To the reader: each result here is what a machine-learned model estimates the named functional would give, not a calculation or measurement. Some random noise has been added.

Next is Hf at an interstitial site located at the Si(001)/Pt2Sn3 boundary (remark: an idealized interface), where estimated r2SCAN puts the interface segregation energy (referenced to the dopant inside the semiconductor, negative if the best interface site attracts it) at -2.2 eV.
If estimated r2SCAN is used for interstitial N at the interface that Si(001) forms with Cu2As (remark: an idealized interface), the resulting energy of segregation (dopant at the optimal interface site minus dopant in the semiconductor) is about -0.25 eV.
For an extra C atom between lattice sites at the interface of Er on SiGe(001) (remark: an idealized interface), the bulk-to-interface segregation energy expected from estimated r2SCAN is -3.3 eV.
Method: estimated r2SCAN; property: dopant segregation energy (best interface site relative to the semiconductor interior, negative if the interface is preferred); structure: amorphous Al0.6Si0.4O1.7 on Si(001) with Bi on the Si sublattice at the interface (remark: an idealized interface; a learned potential made the glass); value: about -0.92 eV.
According to estimated r2SCAN, the segregation energy per atom (most stable interface position minus a position inside the semiconductor) for an extra Ag atom between lattice sites placed at the Hf5Ge3 (Mn5Si3 type)-on-SiGe(001) interface (remark: an idealized interface) equals about -1.9 eV.
The estimated r2SCAN best-site segregation energy for C at an interstitial site at the amorphous Al0.6Si0.4O1.7/Si(001) interface (remark: an idealized interface; a learned potential made the glass) is -1.7 eV.
Method: estimated r2SCAN; property: dopant segregation energy (best interface site relative to the semiconductor interior, negative if the interface is preferred); structure: an extra Zr atom between lattice sites at the interface of Si(110) with an overlayer of PtTe2 (relaxed from COD 1537197) (remark: an idealized interface); value: -3.0 eV.
Method: estimated r2SCAN; property: interface segregation energy; structure: one As atom in place of a host Si atom at the interface of Ti3Ir on Si(110) (remark: an idealized interface); value: -0.81 eV.
System: one W atom in an interstitial position at the interface between Ag (fcc) and SiGe(001) (remark: an idealized interface); functional: estimated r2SCAN; interface segregation energy (referenced to the dopant inside the semiconductor, negative if the best interface site attracts it): -0.6 eV.
In the case of one Sc atom in an interstitial position at the interface between amorphous Zr0.9Al0.1O1.95 and Si(001) (remark: an idealized interface; a learned potential made the glass), the segregation energy from estimated r2SCAN is -3.3 eV.
For the Ga_Si substitutional defect in the interfacial region of Ru (hcp)/SiGe(110) (remark: an idealized interface), the interface segregation energy (referenced to the dopant inside the semiconductor, negative if the best interface site attracts it) expected from estimated r2SCAN is about -0.2 eV.
For the ScNi2 (relaxed from COD 1522484)/Ge(110) interface with Sb substituting for Ge (remark: an idealized interface), the estimated r2SCAN interfacial dopant segregation energy is -1.37 eV.
